Estimated by a model fitted to DFT

{"formula": "beta-SiC", "case": "Cl substituting for C next to Te substituting for C (Cl(C)–Te(C))", "xc": "ML-predicted HSE", "binding energy (positive if they attract) (Fermi level at the conduction band's bottom) [eV]": -0.11}
{"formula": "wurtzite GaN", "sg": "P63mc", "case": "Y on Ga's site next to interstitial Cr", "xc": "surrogate HSE", "binding energy (positive if they attract) (Y_Ga(0) + Cr_i(0) → Y_Ga–Cr_i(0)) [eV]": 0.32}
{"formula": "diamond (C)", "case": "Sb at a substitutional site next to an interstitial Be atom (Sb(C)–Be(i))", "xc": "ML-HSE", "binding energy (positive if they attract) (Sb_C(+1) + Be_i(+1) → Sb_C–Be_i(+2)) [eV]": -1.1}
{"formula": "Ge", "case": "Mn at a substitutional site next to Te at a substitutional site (Mn(Ge)–Te(Ge))", "xc": "ML-HSE", "binding energy (positive if they attract) (between neutral defects) [eV]": 1.36}